Machine-learning estimates, not calculations

baddeleyite-type HfO2, C interstitial defect adjacent to S incorporated on the O sublattice | ML-HSE (remark: shallow levels aren't counted) | transition level below conduction band (-2/-3) 0.38 eV
Si, Cu interstitial defect adjacent to a Cu interstitial defect | ML-predicted HSE (remark: shallow levels aren't counted) | transition level below conduction band (+2/+1) 0.59 eV
Ga1 Sb1, Cd incorporated on the Ga sublattice adjacent to Be incorporated on the Ga sublattice | surrogate HSE | binding energy (positive if they attract) (Fermi level at the conduction band's bottom) -0.19 eV
4H-SiC, Mn interstitial defect adjacent to Si on the C site | ML-estimated HSE | binding energy (positive if they attract) (Si_C(0) + Mn_i(+1) → Si_C–Mn_i(+1)) 0.82 eV
HfZrO4 [Pc], Ga on Zr's site next to interstitial O, an ordered alloy | estimated HSE | binding energy (positive if they attract) (Ga_Zr(-1) + O_i(+2) → Ga_Zr–O_i(+1)) 1.12 eV
beta-Ga2O3, Li incorporated on the Ga sublattice adjacent to Cd incorporated on the Ga sublattice | ML-predicted HSE (remark: shallow levels aren't counted) | transition level above valence band (-1/-2) 1.91 eV
Ga1 N1, native N interstitial adjacent to F incorporated on the N sublattice | ML-HSE | binding energy (positive if they attract) (between neutral defects) 2.71 eV
α-quartz SiO2 [P3221], B on Si's site next to Sc on Si's site | estimated HSE | binding energy (positive if they attract) (B_Si(0) + Sc_Si(0) → B_Si–Sc_Si(0)) 1.49 eV
alpha-Al2O3 [R-3c], Sn incorporated on the Al sublattice adjacent to Li incorporated on the Al sublattice | ML-HSE (remark: shallow levels aren't counted) | transition level above valence band (0/-1) 1.07 eV
rutile TiO2 [P42/mnm], La on Ti's site next to interstitial vanadium (V, which isn't a vacancy) | ML-HSE (remark: shallow levels aren't counted) | transition level above valence band (+3/+2) 0.38 eV
wurtzite AlN [P63mc], K on Al's site next to S on N's site | estimated HSE | binding energy (positive if they attract) (Fermi level at the conduction band's bottom) 1.05 eV
B1 N1 [F-43m], W incorporated on the B sublattice adjacent to O incorporated on the N sublattice | ML-predicted HSE (remark: shallow levels aren't counted) | transition level below conduction band (-1/-2) 0.57 eV
ordered Si0.5Ge0.5 [F-43m], diffusion of interstitial vanadium, ordered zinc-blende, +2 charge state | ML-estimated r²SCAN | migration barrier 1.43 eV
2H-WSe2 [P63/mmc], K interstitial defect adjacent to Zr incorporated on the W sublattice | ML-HSE | binding energy (positive if they attract) (between neutral defects) 1.76 eV
Ge1 O2 [P42/mnm], diffusion of the C_{O}-V_{O} complex, rutile, neutral | ML-estimated r²SCAN | migration barrier 2.82 eV
cassiterite (SnO2), vacancy on the Sn sublattice adjacent to C incorporated on the O sublattice | ML-HSE (remark: shallow levels aren't counted) | transition level below conduction band (+2/0) 0.34 eV